{"formula": "RbZn2VTeO8", "sg": "P1", "xc": "ML-r2SCAN meta-GGA", "K0 [GPa]": 57}
{"formula": "cubic perovskite RbMnCl3", "case": "(321) face", "xc": "ML-r²SCAN+U+rVV10", "surface formation energy [J m⁻²]": 0.40}
{"formula": "NiAl(110) on NaTaO3(010) (orthorhombic perovskite structure)", "xc": "ML-r²SCAN+rVV10 with HSE06 band edges", "barrier height ΦBn [eV]": 0.25}
{"formula": "a-SiTiBiOx (Si:Ti:Bi = 55:33:12)", "xc": "ML-r2SCAN meta-GGA", "remark": "a learned potential made the glass", "static relative permittivity εr": 9.1}
{"formula": "HfSe2 (hafnium selenide)", "sg": "Fd-3m", "case": "(Se_Hf + Hf_Se) defect complex, charge: 0", "xc": "ML-r²SCAN+rVV10", "E_f (close antisite pair) [eV]": 6.49}
{"formula": "La2CoS3", "sg": "P-3m1", "xc": "ML-r2SCAN meta-GGA", "shear modulus μ [GPa]": 32.9}
{"formula": "Ca2NH", "sg": "R-3m", "case": "at 300 K", "xc": "ML-r2SCAN meta-GGA", "isotopically pure lattice thermal conductivity [W/(m·K)]": 9.7}
{"formula": "orthorhombic Si2CN4(100) with a cubic CoAl(110) overlayer", "xc": "ML-r²SCAN+rVV10", "remark": "this method failed a lab check", "work of separation [J m⁻²]": 1.55}
{"formula": "cubic Si(111) on a trigonal Tm2O2S(01-11) substrate", "xc": "ML-r²SCAN+rVV10 with HSE06 band edges", "remark": "4f levels left out", "valence band offset Ev(Si) − Ev(Tm2O2S) [eV]": 2.37}
{"formula": "FePtSe4 (iron platinum selenide)", "sg": "C2/m", "case": "(20-1) face", "xc": "ML-r2SCAN meta-GGA", "electron work function [eV]": 5.35}
{"formula": "Zn2NiGa3O8", "sg": "C2", "xc": "ML-r²SCAN+U", "remark": "without LO-TO splitting", "highest-frequency Γ mode without LO–TO splitting [cm^-1]": 678}
{"formula": "K3(CO3)F", "sg": "R-3c", "xc": "ML-r2SCAN meta-GGA", "valence-band hole effective mass [mₑ]": 9.5}
{"formula": "orthorhombic Mg2SiO4(100) on a cubic SrTe(100) substrate", "xc": "ML-r²SCAN+rVV10 with HSE06 band edges", "valence band offset Ev(Mg2SiO4) − Ev(SrTe) [eV]": -3.11}
{"formula": "a-ZrWSiOx (Zr:W:Si = 48:35:17)", "xc": "ML-r2SCAN meta-GGA", "remark": "a learned potential made the glass", "static relative permittivity εr": 12.7}
{"formula": "Ba2Mg7Ga2Sn2Au", "sg": "Cmmm", "xc": "ML-r2SCAN meta-GGA", "plasma energy ħω_p [eV]": 2.98}
{"formula": "MgPd3Se4 (magnesium palladium selenide)", "sg": "I-42m", "case": "(102) face", "xc": "ML-RPBE", "DFT (RPBE) adsorption energy for H* [eV]": 0.07}
{"formula": "CdInO(BO3)", "sg": "I-42m", "xc": "ML-r2SCAN meta-GGA", "optical permittivity ε_opt": 3.65}
{"formula": "WGe2 on BP(110)", "xc": "ML-r2SCAN meta-GGA", "specific interfacial energy [J m⁻²]": 1.91}
{"formula": "amorphous Ir78K22 oxide", "xc": "ML-r2SCAN meta-GGA", "remark": "a learned potential made the glass", "static relative permittivity εr": 12.5}
{"formula": "SiGe (90.625% Ge)/SiGe (21.875% Ge) heterostructure, strained to GaAs (001)", "xc": "ML-HSE06 with spin–orbit coupling", "remark": "this method failed a lab check", "valence band offset Ev(Si0.09375Ge0.90625) − Ev(Si0.78125Ge0.21875) [eV]": 0.42}
{"formula": "orthorhombic MgGeN2(010) with a trigonal ZrSe2(0001) overlayer", "xc": "ML-r²SCAN+rVV10", "remark": "this method failed a lab check", "work of separation [J m⁻²]": 0.36}
{"formula": "trigonal CaZn2P2(0001) covered by rhombohedral NiS(02-21)", "xc": "ML-r²SCAN+rVV10 with HSE06 band edges", "remark": "this method failed a lab check", "barrier height ΦBn [eV]": 1.30}
{"formula": "PdRuF6 (palladium ruthenium fluoride)", "sg": "R-3", "xc": "ML-r2SCAN meta-GGA", "remark": "without LO-TO splitting", "highest-frequency Γ mode without LO–TO splitting [cm^-1]": 574}
{"formula": "amorphous P0.5Sc0.5O1.22N0.52/GaN interface", "xc": "ML-r²SCAN with hybrid band edges", "remark": "a learned potential made the glass; this method failed a lab check", "electron barrier height [eV]": 2.71}
{"formula": "crystalline TaWN2 on amorphous HfO2", "xc": "ML-r2SCAN meta-GGA", "remark": "a learned potential made the glass", "unrelaxed interfacial separation energy per unit area [J m⁻²]": 1.36}
{"formula": "BaSr2F6", "sg": "I4/mmm", "case": "Na on Ba's site, in the growth that favours it most", "xc": "ML-r²SCAN with HSE06 band edges", "remark": "further charges may be stable", "formation energy with the Fermi level at midgap [eV]": -1.13}
{"formula": "La3Th3SiTe", "sg": "C2/m", "case": "neutral vacancy on the Te sublattice, Te-rich", "xc": "ML-r²SCAN+rVV10", "E_f [eV]": 4.47}
{"formula": "Lu3Mg3Ga3Sn2S16", "sg": "P-1", "xc": "ML-r2SCAN meta-GGA", "formation energy [eV per atom]": -1.33}
{"formula": "SrHf2 intermetallic", "sg": "P6/mmm", "case": "(11-22) face", "xc": "ML-r2SCAN meta-GGA", "electron work function [eV]": 2.91}
{"formula": "ordered Cd0.8Mg0.2Se", "sg": "I-4", "xc": "ML-r²SCAN and r²SCAN+rVV10", "static dielectric constant": 9.0}
{"formula": "Cs3KFeCrO8", "sg": "P3m1", "xc": "ML-HSE06 hybrid DFT", "estimated energy gap [eV]": 3.49}
{"formula": "Zr32GeTe31", "sg": "Cm", "xc": "ML-r2SCAN meta-GGA", "K0 [GPa]": 89}